- Ta3Sb4 (I4/mmm): ML-r2SCAN+rVV10 VLT (10 nm film) 24.2 %
- Au$_3$Ba$_4$PSr$_9$Te$_2$ (#156): ML-r2SCAN+rVV10 VLT (10 nm film) 63.1 %